Estimated by a model fitted to DFT

Within estimated r2SCAN+rVV10, cubic ThN(111) with a trigonal Ta2C(01-11) overlayer is found to have a work of separation (WoS) of 3.01 J/m^2.
Within estimated r2SCAN+rVV10, orthorhombic GeF2(100) with a trigonal Sm2O2S(01-11) overlayer is found to have a work of separation (WoS) of 0.75 J/m^2.
hexagonal Mo2GaC(10-10) with a cubic MgPd(110) overlayer was studied in estimated r2SCAN+rVV10, where its work of separation (WoS) equals 1.86 J/m^2.
rhombohedral RbErS2(0001) with a tetragonal Sn(101) overlayer was studied in estimated r2SCAN+rVV10 (remark: this method failed a lab check: work of separation), where its work of separation (WoS) equals 0.29 J/m^2.
orthorhombic YSi(010) with an orthorhombic Cu3Ge(001) overlayer was studied in estimated r2SCAN+rVV10, where its work of separation (WoS) equals 2.62 J/m^2.
Fd-3m ScNi2(110) on I-42m Cu2HgSiTe4(110) was studied in estimated r2SCAN+rVV10 (remark: this method failed a lab check: work of separation), where its work of separation (WoS) equals 2.46 J/m^2.
trigonal MgO2H2(0001) with a fcc Al(100) overlayer was studied in estimated r2SCAN+rVV10 (remark: this method failed a lab check: work of separation), where its work of separation (WoS) equals 0.32 J/m^2.
monoclinic MoO2(10-1) with a rhombohedral NiS(10-11) overlayer was studied in estimated r2SCAN+rVV10, where its work of separation (WoS) equals 1.46 J/m^2.
Within estimated r2SCAN+rVV10, cubic PdCu3(111) with a cubic CoSi2(110) overlayer is found to have a work of separation (WoS) of 3.43 J/m^2.
cubic ZnAl2O4(110) with a cubic CoGa(110) overlayer was studied in estimated r2SCAN+rVV10 (remark: this method failed a lab check: work of separation), where its work of separation (WoS) equals 1.1 J/m^2.
Within estimated r2SCAN+rVV10, half-Heusler HoNiSb(110) with a hexagonal TiB2(10-12) overlayer (remark: this method failed a lab check: work of separation) is found to have a work of separation (WoS) of 2.86 J/m^2.
Within estimated r2SCAN+rVV10, cubic BaF2(111) with a cubic Cu3Au(111) overlayer (remark: this method failed a lab check: work of separation) is found to have a work of separation (WoS) of 0.47 J/m^2.
Within estimated r2SCAN+rVV10, rhombohedral MgTiO3(0001) with a cubic YPt3(111) overlayer (remark: this method failed a lab check: work of separation) is found to have a work of separation (WoS) of 1.33 J/m^2.
Within estimated r2SCAN+rVV10, hexagonal WS2(0001) with a cubic ZnSe(110) overlayer is found to have a work of separation (WoS) of 0.25 J/m^2.
Within estimated r2SCAN+rVV10, orthorhombic YGe(111) with a cubic AuZn(100) overlayer is found to have a work of separation (WoS) of 2.1 J/m^2.
Within estimated r2SCAN+rVV10, tetragonal Nb5Si3(110) with a fcc Pt(100) overlayer is found to have a work of separation (WoS) of 5.7 J/m^2.
orthorhombic CaCl2(110) with a fcc Cu(111) overlayer was studied in estimated r2SCAN+rVV10 (remark: this method failed a lab check: work of separation), where its work of separation (WoS) equals 0.45 J/m^2.
I4/mmm WSi2(101) on P-3m1 CaMg2Sb2(10-11) was studied in estimated r2SCAN+rVV10 (remark: this method failed a lab check: work of separation), where its work of separation (WoS) equals 1.13 J/m^2.
Within estimated r2SCAN+rVV10, hexagonal TaSi2(10-10) with a hexagonal Ru(0001) overlayer is found to have a work of separation (WoS) of 4.24 J/m^2.
I4/mcm Mo5Si3(101) on I4/mmm TiAl3(112) was studied in estimated r2SCAN+rVV10, where its work of separation (WoS) equals 3.84 J/m^2.
Within estimated r2SCAN+rVV10, Fddd Sc2Te3(001) on I4/mmm SnF4(001) is found to have a work of separation (WoS) of 0.47 J/m^2.
rhombohedral ScBO3(10-11) with an orthorhombic LaYO3(100) overlayer was studied in estimated r2SCAN+rVV10, where its work of separation (WoS) equals 1.23 J/m^2.
B2 VTc(111) with an A15 Nb3Au(111) overlayer was studied in estimated r2SCAN+rVV10, where its work of separation (WoS) equals 5.82 J/m^2.
cubic LaPb3(100) with a fcc Al(111) overlayer was studied in estimated r2SCAN+rVV10, where its work of separation (WoS) equals 1.53 J/m^2.
perovskite NdScO3(100) with a bcc W(110) overlayer was studied in estimated r2SCAN+rVV10 (remark: this method failed a lab check: work of separation), where its work of separation (WoS) equals 2.28 J/m^2.
cubic NiMnSb(110) with a cubic LaZn(110) overlayer was studied in estimated r2SCAN+rVV10, where its work of separation (WoS) equals 2.23 J/m^2.
Within estimated r2SCAN+rVV10, bcc Li(100) with a trigonal Ti2O(10-10) overlayer is found to have a work of separation (WoS) of 1.91 J/m^2.
orthorhombic AgCuS(100) with an InSe(0001) (P-6m2) overlayer was studied in estimated r2SCAN+rVV10, where its work of separation (WoS) equals 0.25 J/m^2.
Within estimated r2SCAN+rVV10, Li(110) on MoN(0001) (δ-MoN structure) (remark: this method has passed no lab check, and failed one on pairs that react) is found to have an interfacial cleavage energy of 3.32 J/m^2.
cubic YIr2(111) with a tetragonal FePt(001) overlayer was studied in estimated r2SCAN+rVV10, where its work of separation (WoS) equals 3.85 J/m^2.
Within estimated r2SCAN+rVV10, rhombohedral NaYS2(0001) with a tetragonal NbAs(101) overlayer (remark: this method failed a lab check: work of separation) is found to have a work of separation (WoS) of 0.32 J/m^2.
pyrite-type PtAs2(100) with a tetragonal SrHBr(001) overlayer was studied in estimated r2SCAN+rVV10, where its work of separation (WoS) equals 0.53 J/m^2.